Q: What does ML-DFT-r2SCAN give for tetragonal BaAu₄Pd₃ (P4/mmm)?
A: The unscreened plasma energy of the conduction electrons is 3.82 eV.

Task: estimate the ML-DFT-r2SCAN result for orthorhombic Mg₁₁Sr₃ (Immm).
Answer: unscreened plasma energy of the conduction electrons 3.91 eV

Task: estimate the ML-DFT-r2SCAN result for tetragonal Sn₂Ni₃Ti (P4/mmm).
Answer: unscreened plasma energy of the conduction electrons 3.94 eV

Task: estimate the ML-DFT-r2SCAN result for tetragonal Pd₈Sn₃Ga₃Al₂ (P4̄m2).
Answer: unscreened plasma energy of the conduction electrons 5.37 eV

Q: What does ML-DFT-r2SCAN give for monoclinic Sn₂PtBa₂ (C2/m)?
A: The unscreened plasma energy of the conduction electrons is 2.57 eV.

Q: What does ML-DFT-r2SCAN give for orthorhombic Ga₃Rh₂NiY₂ (Amm2)?
A: The unscreened plasma energy of the conduction electrons is 3.99 eV.

Q: What does ML-DFT-r2SCAN give for hexagonal In₂Ag₃Pt₃ (P6̄2m)?
A: The unscreened plasma energy of the conduction electrons is 5.96 eV.

Task: estimate the ML-r2SCAN+rVV10 result for tetragonal Ba₄Sc₂Si₆Ge₃Bi₆ (I4/mmm).
Answer: unscreened plasma energy of the conduction electrons 3.20 eV

Q: What does ML-DFT-r2SCAN give for Na3Cr (P-31m)?
A: The unscreened plasma energy of the conduction electrons is 3.41 eV.

Task: estimate the ML-DFT-r2SCAN result for tetragonal Ru₄FeHf₃ (P4/mmm).
Answer: unscreened plasma energy of the conduction electrons 4.36 eV

Q: What does ML-DFT-r2SCAN give for hexagonal Al₃RuZr₂ (P6₃/mmc)?
A: The unscreened plasma energy of the conduction electrons is 2.82 eV.

Q: What does ML-DFT-r2SCAN give for trigonal Ni₂CaEuAs₂ (P3̄m1)?
A: The unscreened plasma energy of the conduction electrons is 3.38 eV.

Q: What does ML-DFT-r2SCAN give for orthorhombic Ni₁₆Th₃Y₃As₂ (Pmm2)?
A: The unscreened plasma energy of the conduction electrons is 2.18 eV.

Q: What does ML-DFT-r2SCAN give for orthorhombic PtYLaCa₂ (Pmma)?
A: The unscreened plasma energy of the conduction electrons is 2.43 eV.

Q: What does ML-DFT-r2SCAN give for Fe5Ga (Cmmm)?
A: The unscreened plasma energy of the conduction electrons is 5.49 eV.

Q: What does ML-DFT-r2SCAN give for orthorhombic Ir₅NbTi₆ (Cmmm)?
A: The unscreened plasma energy of the conduction electrons is 4.13 eV.

Task: estimate the ML-DFT-r2SCAN result for orthorhombic CoThY₂ (Pnma).
Answer: unscreened plasma energy of the conduction electrons 1.80 eV

Q: What does ML-DFT-r2SCAN give for tetragonal CoNiMn₂ (P4/mmm)?
A: The unscreened plasma energy of the conduction electrons is 4.83 eV.

Task: estimate the ML-DFT-r2SCAN result for LaAl11Fe6Pt4 (Cmcm).
Answer: unscreened plasma energy of the conduction electrons 2.35 eV

Task: estimate the ML-DFT-r2SCAN result for tetragonal Cd₅P₄Ag (P4/mmm).
Answer: unscreened plasma energy of the conduction electrons 3.31 eV

Task: estimate the ML-DFT-r2SCAN result for RhIn3 (P42/mnm).
Answer: unscreened plasma energy of the conduction electrons 2.53 eV

Q: What does ML-DFT-r2SCAN give for cubic Ag₅Ru₃ (I4̄3m)?
A: The unscreened plasma energy of the conduction electrons is 4.48 eV.

Q: What does ML-r2SCAN+rVV10 give for monoclinic Bi₂CaBaS₄ (P2/m)?
A: The unscreened plasma energy of the conduction electrons is 3.40 eV.

Q: What does ML-DFT-r2SCAN give for cubic Rh₄DyAs (F4̄3m)?
A: The unscreened plasma energy of the conduction electrons is 3.71 eV.

Q: What does ML-DFT-r2SCAN give for monoclinic Zn₁₁PdZr (C2/m)?
A: The unscreened plasma energy of the conduction electrons is 4.93 eV.

Task: estimate the ML-DFT-r2SCAN result for triclinic Pt₂IrCu₆La₆ (P1̄).
Answer: unscreened plasma energy of the conduction electrons 2.64 eV

Q: What does ML-DFT-r2SCAN give for monoclinic BiSc₃PO (P2₁/m)?
A: The unscreened plasma energy of the conduction electrons is 2.17 eV.

Q: What does ML-DFT-r2SCAN give for tetragonal AuPt₃Cu₁₂Hf₁₆ (I4/m)?
A: The unscreened plasma energy of the conduction electrons is 2.52 eV.

Q: What does ML-r2SCAN+rVV10 give for orthorhombic Mg₃PoBi (Cmcm)?
A: The unscreened plasma energy of the conduction electrons is 3.70 eV.

Task: estimate the ML-DFT-r2SCAN result for hexagonal Rh₃Cr₄ (P6/mmm).
Answer: unscreened plasma energy of the conduction electrons 3.93 eV

Q: What does ML-r2SCAN+rVV10 give for trigonal Nb₅Hf₆Se₁₂ (P3̄m1)?
A: The unscreened plasma energy of the conduction electrons is 2.12 eV.

Q: What does ML-DFT-r2SCAN give for Sc3RhSi3 (Pnma)?
A: The unscreened plasma energy of the conduction electrons is 1.98 eV.